Machine-learning estimates, not calculations

PdSi(011) on top of WB2(0001)
functional: ML-r2SCAN+rVV10
W_sep: 4 J m-2

Ag3Sn(100) on top of TaAs(101)
functional: ML-r2SCAN+rVV10
W_sep: 1.86 J m-2

V2AlC(0001) on top of NbSi2(10-11)
functional: ML-r2SCAN+rVV10
W_sep: 4.55 J m-2

In(101) on top of PtAl(100)
functional: ML-r2SCAN+rVV10
W_sep: 1.86 J m-2

CuAlS2(101) on top of TbN(100)
functional: ML-r2SCAN+rVV10
W_sep: 0.93 J m-2

SrCuAs(0001) on top of PbF2(111)
functional: ML-r2SCAN+rVV10
W_sep: 1.03 J m-2

Pm-3m YAg(110) on Pmc21 AlGaN2(100) [wurtzite (11-20)]
functional: ML-r2SCAN+rVV10
remark: this method failed a lab check: work of separation
W_sep: 2.06 J m-2

K2SnCl6(100) on top of SrCaSn(100)
functional: ML-r2SCAN+rVV10
W_sep: 1.1 J m-2

NiGe(011) on top of SrS(100)
functional: ML-r2SCAN+rVV10
remark: this method failed a lab check: work of separation
W_sep: 0.64 J m-2

Si(110) on top of YF3(010)
functional: ML-r2SCAN+rVV10
W_sep: 0.44 J m-2

NbRh3(100) on top of ErMg(111)
functional: ML-r2SCAN+rVV10
W_sep: 3.99 J m-2

NbB2(0001) on top of Li2Te(111)
functional: ML-r2SCAN+rVV10
remark: this method failed a lab check: work of separation
W_sep: 1.11 J m-2

Nd2O3(01-11) on top of SnS(100)
functional: ML-r2SCAN+rVV10
W_sep: 0.57 J m-2

AlSb(110) on top of Ba2MgWO6(100)
functional: ML-r2SCAN+rVV10
W_sep: 0.64 J m-2

Nb(110) on top of CaAgAs(10-10)
functional: ML-r2SCAN+rVV10
remark: this method failed a lab check: work of separation
W_sep: 2.82 J m-2

ZrPtGe(001) on top of AgLaOS(001)
functional: ML-r2SCAN+rVV10
remark: this method failed a lab check: work of separation
W_sep: 2.02 J m-2

Fd-3m LaPt2(110) on P63/mmc Os(0001)
functional: ML-r2SCAN+rVV10
W_sep: 3.76 J m-2

P63/mmc Lu(10-10) on Fm-3m Yb(100)
functional: ML-r2SCAN+rVV10
W_sep: 1.82 J m-2

Pm-3m NiAl(110) on Cmcm BaPd(010)
functional: ML-r2SCAN+rVV10
W_sep: 1.3 J m-2

Pnma SrNbO3(010) on Pm-3m TbMg(100)
functional: ML-r2SCAN+rVV10
W_sep: 2.53 J m-2

Bi2Se3(0001) on top of NiBr2(0001)
functional: ML-r2SCAN+rVV10
W_sep: 0.2 J m-2

Ti3AlN(110) on top of Sr2Ta2O7(010)
functional: ML-r2SCAN+rVV10
remark: this method failed a lab check: work of separation
W_sep: 2.85 J m-2

As2SO6(001) on top of Te(10-10)
functional: ML-r2SCAN+rVV10
W_sep: 0.21 J m-2

I4/mcm Mo2B(211) on P4/nmm CuMnAs(001)
functional: ML-r2SCAN+rVV10
W_sep: 3.81 J m-2

NdCd(110) on top of Sr2NI(11-20)
functional: ML-r2SCAN+rVV10
remark: this method failed a lab check: work of separation
W_sep: 1.08 J m-2

P63/mmc Mg(10-10) on Imma MgB7(001)
functional: ML-r2SCAN+rVV10
remark: this method failed a lab check: work of separation
W_sep: 2.34 J m-2

NdSe(100) on top of NbIr3(110)
functional: ML-r2SCAN+rVV10
W_sep: 2.96 J m-2

Ti3AlC(100) on top of Ac2O3(0001)
functional: ML-r2SCAN+rVV10
remark: this method failed a lab check: work of separation
W_sep: 1.48 J m-2

TaN(10−10) (tungsten carbide type)–Pd(001) interface
functional: ML-r2SCAN+rVV10
remark: this method has passed no lab check, and failed one on pairs that react
W_sep: 2.45 J m-2

P63/m Si3N4(10-10) on P4/nmm BiOCl(001)
functional: ML-r2SCAN+rVV10
W_sep: 0.5 J m-2

ZnTe(100) on top of CaO(100)
functional: ML-r2SCAN+rVV10
W_sep: 0.56 J m-2

Pm-3m TiIr3(110) on I-42d CuAlSe2(110)
functional: ML-r2SCAN+rVV10
remark: this method failed a lab check: work of separation
W_sep: 2.68 J m-2